crystal & symmetry & system & functional & remark & result \\
\hline
non-crystalline germanium-arsenic-antimony-selenium (38 at.% Ge, 17 at.% As, 6 at.% Sb and 39 at.% Se) & - & - & ML-r2SCAN+rVV10 & a learned potential made the glass & Young's modulus 31 GPa \\
FrMnAs & P4/nmm & (001) surface & ML-r2SCAN+rVV10 & - & surface energy 0.1 J/m^2 \\